However they are worded, all statements below give machine-learned estimates of the named method's results, not calculations or measurements. Some random noise has been added.

The ML-r2SCAN functional places the interfacial segregation energy for an interface between Au (fcc) and Si(110) containing a single vanadium interstitial (remark: an idealized interface) at about -1.7 eV.
Modelling CuZn(110) in contact with ZrN(001) (rock salt structure) across an interface containing a sheet density of 8.5e14 N atoms per cm² (remark: not checked against measurements) with ML-r2SCAN, one finds that the interfacial work of separation (both surfaces relaxed, impurity retained by the one that binds it more strongly) is 1.8 J/m².
Evaluating the segregation energy for a single Ga atom replacing Si at the junction of NiZn and Si(001) (remark: an idealized interface) with ML-r2SCAN gives about -1.1 eV.
The predicted neutral-pair binding energy for a pair of adjacent defects in θ-Al2O3 comprising one H atom in place of a host O atom and the As-on-Al substitution, using ML-HSE06, is about 3.8 eV.
The ML-r2SCAN segregation energy (dopant energy at the best interface site minus that inside the semiconductor) for an interstitial Pd atom at the buried interface of amorphous Ho2Si2O7-covered Si(001) (remark: an idealized interface; a learned potential made the glass) is -0.3 eV.
The value we adopt for the ML-HSE06 interstitial trapping energy (energy before capture minus energy after, neutral charge states throughout) of the Ta interstitial added to the dopant-decorated vacancy Be4V in silicon is 2.6 eV.
As for the Cu interstitial trapped by the vacancy-centred Si4V cluster in Ge (Fd-3m), the sequential binding energy (energy with which the preformed neutral cluster holds one further neutral interstitial) with ML-HSE06 comes out at 3.0 eV.
The ML-r2SCAN+rVV10 number for the relaxed work of separation (impurity left on the energetically preferred surface) of Pd(111) deposited over an amount of S equivalent to 3/4 ML on Mo2C(101) (ζ-Fe2N structure) (remark: this method has passed no lab check, and failed one on pairs that react) is 2.16 J/m².
The ML-r2SCAN segregation energy per atom (most stable interface position minus a position inside the semiconductor) for one Sc atom in an interstitial position at the Ni3Si/Ge(001) interface (remark: an idealized interface) is about -3.04 eV.
Property: binding energy (energy released when two neutral defects form a neutral pair); system: Au on the Mo sublattice as a nearest neighbour of the Na adatom in monolayer MoS2; ML-HSE06 value: about 2.2 eV.
The dopant segregation energy that ML-r2SCAN assigns to interstitial Co where Ni meets SiGe(110) (remark: an idealized interface) is -1.5 eV.
